Learned estimates of DFT results for known or invented materials (not simulated directly).

Task: estimate the ML-r2SCAN+rVV10 shifted to the HSE06 gap result for CaYAgTe2S (No. 156).
Answer: refractive index at 589 nm (along c) 3.1